La2AgAuGe2 (space group P-6m2); ML-r²SCAN; imaginary part of the interband dielectric function at 0.75 eV: 15
RbSmP4O12 (space group P21/c); ML-HSE06 (remark: 4f levels left out); estimated direct band gap: 7.5 eV
CaCuTe2Se4 (space group I-42m); ML-r²SCAN; reflectance at 550 nm: 44 %
Sr6NbAg2 (space group P21/c); ML-r²SCAN; electronic DOS g(E_F): 0.7 per eV per atom